A fitted model's guesses:

Calculations on Cu<sub>6</sub>Ag<sub>6</sub>Sn<sub>2</sub>S<sub>3</sub>O<sub>22</sub> (space group P-1) with ML-HSE06 yield an electronic dielectric constant of 3.81.
Calculations on ScF3 (space group Pm-3m) with ML-HSE06 yield an electronic dielectric constant of 2.00.
With ML-HSE06, we obtain for W3MoSe6S2 (space group P3m1) an electronic dielectric constant of 11.5.
With ML-r2SCAN, we obtain for BaMg<sub>3</sub>Ti<sub>4</sub>O<sub>12</sub> (space group P4/mmm) an ε<sub>elec</sub> from r2SCAN of 5.45.
With ML-r2SCAN, we obtain for KCa23Zr3TaO32 (space group Amm2) an electronic dielectric constant of 3.44.
Calculations on V8In6Fe5Ni2O39 (space group P21/c) with ML-r²SCAN+U and HSE06 yield an electronic dielectric constant of 4.46.
Calculations on MnGa2TeO8 (space group I-43m) with ML-r²SCAN+U and HSE06 yield an electronic dielectric constant of 4.15.
With ML-r2SCAN, we obtain for PbSnO<sub>2</sub> (space group Pmc2<sub>1</sub>) an ε<sub>elec</sub> from r2SCAN of 7.04.
Calculations on Ba2SiPo2S2 (space group P21/m) with ML-r2SCAN yield an ε<sub>elec</sub> from r2SCAN of 6.25.
Calculations on CoCa3(CO3)4 (space group C2) with ML-HSE06 yield an electronic dielectric constant of 2.71.
With ML-r2SCAN, we obtain for Sr<sub>2</sub>CdMoSO<sub>7</sub> (space group Pnma) an electronic dielectric constant of 3.91.
Calculations on TlYTe2 (space group R-3m) with ML-r²SCAN and r²SCAN+rVV10 yield an electronic dielectric constant of 8.8.
Calculations on Cs<sub>4</sub>NiPdSbAs<sub>3</sub> (space group Imm2) with ML-r2SCAN yield an ε<sub>elec</sub> from r2SCAN of 7.56.
With ML-HSE06, we obtain for MnFe4In5O15 (space group Cmcm) an electronic dielectric constant of 4.81.
Calculations on CaMn(SO<sub>4</sub>)<sub>2</sub> (space group R-3) with ML-r²SCAN+U and HSE06 yield an electronic dielectric constant of 2.76.
With ML-r2SCAN, we obtain for KTmZrTl<sub>4</sub>Se<sub>4</sub>S<sub>2</sub> (space group P-1) an ε<sub>elec</sub> from r2SCAN of 7.76.